Estimates, from a fitted model

# ML-estimated elastic stiffness constant C11 [gigapascals]; ML-estimated Debye temperature [K]; ML-estimated thermal conductivity κ [W m⁻¹ K⁻¹]; ML-estimated volume per atom [Å³/atom]
OSe: 24.7 189 3.74 18.76
Ba<sub>0.6</sub>Ni<sub>0.4</sub>: 29.0 124 0.92 37.1
Mo2As2RuO13: 131 353 3.35 13.52
cubic ordered K<sub>0.5</sub>Rb<sub>0.5</sub>Br (Fm-3m): 34.2 149 2.06 38.7
FeC: 352 653 26.4 8.36
Ta<sub>0.36</sub>Pt<sub>0.64</sub>: 376 271 17.0 15.92
GeC: 399 741 536 11.92
CdPbF<sub>3</sub>: 110 220 1.13 16.40
ZrF: 192 357 6.3 15.59
cubic Fe<sub>0.07</sub>Ni<sub>0.93</sub> (Fm-3m): 257 463 94 10.97
P<sub>11</sub>Bi<sub>7</sub>O<sub>38</sub>: 107 348 2.18 13.76
Ba<sub>0.94</sub>Cu<sub>0.06</sub>IF: 55 182 1.19 28.9
SrPr2Ti3O10: 285 509 1.50 12.50
LuH<sub>2</sub>Rh<sub>2</sub>C: 234 301 14.0 10.62
HgSe<sub>2</sub>Cl<sub>9</sub>: 19.1 141 0.58 27.9
CrRuO₃: 380 539 9.6 9.84